Estimates for ideal, clean interfaces

Calculations on AuSn(10-11) grown on AgCd2GaS4(100) with surrogate r2SCAN+rVV10 (remark: this method failed a lab check: work of separation) yield an interface separation energy of 0.78 J m⁻².

Calculations on titanium digermanide (010) grown on indium phosphide (111)A with surrogate r2SCAN+rVV10 (remark: this method failed a lab check: work of separation) yield an interface separation energy of 1.57 J m⁻².

With surrogate r2SCAN+rVV10, we obtain for thorium mononitride (100) grown on palladium monotelluride (0001) an interface separation energy of 2.8 J m⁻².

With surrogate r2SCAN+rVV10, we obtain for zirconium(0001) grown on technetium(10-10) an interface separation energy of 4.86 J m⁻².

With surrogate r2SCAN+rVV10, we obtain for Im-3m Cs(100) on Fm-3m Au(100) an interface separation energy of 1.32 J m⁻².

With surrogate r2SCAN+rVV10, we obtain for Cmcm LaRh(010) on Pnma Pt2Ge3(100) an interface separation energy of 2.47 J m⁻².

With surrogate r2SCAN+rVV10, we obtain for Sr3SnO(100) grown on Co2MnGe(100) an interface separation energy of 2.47 J m⁻².

With surrogate r2SCAN+rVV10, we obtain for magnesium germanide (110) grown on Cu2CdSnTe4(001) an interface separation energy of 0.8 J m⁻².